{"formula": "K2CeSc2Se6", "sg": "C2/m, No. 12", "xc": "ML-HSE06", "predicted band-gap energy [eV]": 1.9}
{"formula": "RaYbF5", "sg": "P21/c, No. 14", "xc": "ML-HSE06", "predicted band-gap energy [eV]": 6.5}
{"formula": "La8AgGa7Te24", "sg": "P21/m, No. 11", "xc": "ML-HSE06", "predicted band-gap energy [eV]": 0.1}
{"formula": "Tb6I7", "sg": "C2/m", "xc": "ML-HSE06", "remark": "4f levels left out", "predicted band-gap energy [eV]": 0.2}
{"formula": "Li10ZnP4", "sg": "P-43m, No. 215", "xc": "ML-HSE06", "predicted band-gap energy [eV]": 2.0}
{"formula": "Sc6SO12", "sg": "R-3, No. 148", "xc": "ML-HSE06", "predicted band-gap energy [eV]": 5.3}
{"formula": "LiIn5Se8", "sg": "P-1, No. 2", "xc": "ML-HSE06", "predicted band-gap energy [eV]": 1.3}
{"formula": "CaEr2O4", "sg": "Pnma", "xc": "ML-HSE06", "remark": "4f levels left out", "predicted band-gap energy [eV]": 5.3}
{"formula": "ordered YSb0.8As0.2", "sg": "I4/mmm, No. 139", "xc": "ML-HSE06", "predicted band-gap energy [eV]": 0.0}
{"formula": "Sr2PtSb2", "sg": "Cmc21, No. 36", "xc": "ML-HSE06", "predicted band-gap energy [eV]": 0.0}
{"formula": "CaMg3Al2Te7", "sg": "P1, No. 1", "xc": "ML-HSE06", "predicted band-gap energy [eV]": 3.0}
{"formula": "H6C2I3NCl3", "sg": "Pna21, No. 33", "xc": "ML-HSE06", "predicted band-gap energy [eV]": 1.9}